Machine-learning estimates, not calculations

compound, functional, remark, work of separation W_sep [J/m²]
Sc-ended ScB2(0001) covered by Ir(111), surrogate r²SCAN+rVV10, "this method has passed no lab check, and failed one on pairs that react", 5.14
Fddd TiSi2(111) on Fm-3m RbBr(100), surrogate r²SCAN+rVV10, this method failed a lab check: work of separation, 0.31
tetragonal NbAs(001) covered by monoclinic Nb2Se3(10-1), surrogate r²SCAN+rVV10, -, 2.57
hexagonal ZnO(10-10) covered by body-centered tetragonal In(110), surrogate r²SCAN+rVV10, this method failed a lab check: work of separation, 1.08